According to ML-r2SCAN, Au2ScSr (P4/mmm) has an interband imaginary permittivity ε″ at 5 eV of 6.24.